formula	functional	remark	per-atom formation energy [eV atom⁻¹]
amorphous As63Ge3Te20S14	ML-r²SCAN+rVV10	a learned potential made the glass	0.08
amorphous Hf47Al29Zr20Y4 oxide	ML-r²SCAN+rVV10	a learned potential made the glass	-3.60
amorphous copper-iron-lanthanum-zirconium (46 at.% Cu, 20 at.% Fe, 20 at.% La and 14 at.% Zr)	ML-r²SCAN	a learned potential made the glass	0.04
amorphous Ta-Bi-Zr-Al-O (cation ratio Ta:Bi:Zr:Al = 49:18:17:16)	ML-r²SCAN+rVV10	a learned potential made the glass	-2.93
amorphous Hf8S73Se13Te6	ML-r²SCAN+rVV10	a learned potential made the glass	-0.12
amorphous Al₃₃.₆Hf₉.₅O₃₁.₉N₂₅	ML-r²SCAN+rVV10	a learned potential made the glass	-2.44
amorphous Ga33S46Se21	ML-r²SCAN+rVV10	a learned potential made the glass	-0.51
amorphous cobalt-silicon-boron (72 at.% Co, 14 at.% Si and 14 at.% B)	ML-r²SCAN	a learned potential made the glass	-0.05
amorphous Hf₃₅.₂Y₃.₁O₃₅.₂N₂₆.₅	ML-r²SCAN+rVV10	a learned potential made the glass	-2.85
amorphous B-Al-Ca-O (cation ratio B:Al:Ca = 65:21:14)	ML-r²SCAN+rVV10	a learned potential made the glass	-2.82
amorphous lanthanum-germanium-silicon-sulfur (78 at.% La, 5 at.% Ge, 3 at.% Si and 14 at.% S)	ML-r²SCAN+rVV10	a learned potential made the glass	-0.65
amorphous yttrium-nitrogen-hydrogen (36 at.% Y, 57 at.% N and 7 at.% H, ρ = 2.595 g/cm³)	ML-r²SCAN+rVV10	a learned potential made the glass	-1.51